Rough figures, taken from calculations and perturbed at random.

The approximate HSE06 + spin-orbit coupling number for the VBO (In0.875Ga0.125As0.3125P0.6875 − In0.875Ga0.125P) of In0.875Ga0.125As0.3125P0.6875/In0.875Ga0.125P on InP(110) is 0.29 eV.
The table lists the approximate HSE06 + spin-orbit coupling VBO (In0.5Ga0.5P − In0.0625Ga0.9375As) for In0.5Ga0.5P/In0.0625Ga0.9375As on GaAs(001) as -0.6 eV.
For the In0.1875Ga0.8125As0.625P0.125Sb0.25/MgSe heterojunction grown on InP(110), the VBO (In0.1875Ga0.8125As0.625P0.125Sb0.25 − MgSe) expected from approximate HSE06 + spin-orbit coupling is about 2.2 eV.
Applied to the GaSb0.8125As0.1875/Al0.8125In0.1875Sb heterojunction grown on GaSb(110), approximate HSE06 + spin-orbit coupling gives the VBO (GaAs0.1875Sb0.8125 − In0.1875Al0.8125Sb) as 0.04 eV.
The value we adopt for the approximate HSE06 + spin-orbit coupling VBO (In0.0625Ga0.9375P − In0.125Al0.8125Ga0.0625P) of the Ga0.9375In0.0625P/In0.125Al0.8125Ga0.0625P heterojunction grown on AlAs0.25P0.75(001) is about 0.34 eV.
The predicted VBO (In0.6875Al0.3125As0.75Sb0.25 − Al0.75Ga0.25Sb) for In0.6875Al0.3125As0.75Sb0.25/Al0.75Ga0.25Sb on GaSb(001), using approximate HSE06 + spin-orbit coupling, is about -0.1 eV.
With the approximate dielectric-dependent hybrid + spin-orbit coupling functional, the VBO (Sr0.5Ca0.5Hf0.5Sn0.5O3 − LaGa0.25Sc0.75O3) for Sr0.5Ca0.5Hf0.5Sn0.5O3/LaGa0.25Sc0.75O3 on LaGa0.25Sc0.75O3(001) works out to -0.8 eV.
For the VBO (AlP − AlAs0.9375P0.0625) of the AlP/AlP0.0625As0.9375 heterojunction grown on GaAs(001), approximate HSE06 + spin-orbit coupling yields -0.03 eV.
Within the approximate HSE06 + spin-orbit coupling approximation, the VBO (In0.4375Ga0.5625As − In0.4375Al0.5625As0.0625P0.9375) for the Ga0.5625In0.4375As/In0.4375Al0.5625As0.0625P0.9375 heterojunction grown on GaAs(001) takes the value about 0.9 eV.
When the In0.5Ga0.5As0.625Sb0.375/AlSb0.8125As0.1875 heterojunction grown on AlAs0.1875Sb0.8125(001) is treated with approximate HSE06 + spin-orbit coupling, the VBO (In0.5Ga0.5As0.625Sb0.375 − AlAs0.1875Sb0.8125) is 0.30 eV.
If you need the VBO (InAs − AlP0.3125Sb0.6875) for the InAs/AlSb0.6875P0.3125 heterojunction grown on InAs(001), approximate HSE06 + spin-orbit coupling gives about 0.0 eV.
Estimated VBO (AlSb − Al0.5Ga0.5Sb) for AlSb/Al0.5Ga0.5Sb on Al0.5Ga0.5Sb(001) (approximate HSE06 + spin-orbit coupling): about -0.2 eV.
The approximate dielectric-dependent hybrid + spin-orbit coupling value of the VBO (PbZrO3 − Ba0.5Ca0.5Hf0.75Ti0.25O3) for the PbZrO3/Ba0.5Ca0.5Hf0.75Ti0.25O3 heterojunction grown on Sr0.5Pb0.5Hf0.75Ti0.25O3(001) is about 1.2 eV.
According to approximate HSE06 + spin-orbit coupling, the VBO (AlAs − Al0.25Ga0.75As) for the AlAs/Ga0.75Al0.25As heterojunction grown on GaAs(001) equals about -0.53 eV.
As for the Ga0.9375In0.0625As/Al0.625In0.375As heterojunction grown on GaAs(001), the VBO (In0.0625Ga0.9375As − In0.375Al0.625As) with approximate HSE06 + spin-orbit coupling comes out at 0.23 eV.
In this work, the VBO (β-Al0.25Ga1.75O3 − β-Al1.25In0.25Ga0.5O3) for β-Al0.25Ga1.75O3/β-Al1.25In0.25Ga0.5O3 on β-Al0.25Ga1.75O3(−201) (remark: this method failed a lab check: barrier for holes) at the approximate dielectric-dependent hybrid + spin-orbit coupling level is 0.2 eV.
The approximate dielectric-dependent hybrid + spin-orbit coupling functional places the VBO (LaAl0.5Sc0.5O3 − SrZr0.5Sn0.5O3) for LaAl0.5Sc0.5O3/SrZr0.5Sn0.5O3 on GdScO3(001) at about 0.65 eV.
Property: VBO (Al0.75Ga0.25As − Al0.25Ga0.75P0.6875Sb0.3125); system: Al0.75Ga0.25As/Al0.25Ga0.75P0.6875Sb0.3125 on GaAs(001); approximate HSE06 + spin-orbit coupling value: about -0.44 eV.
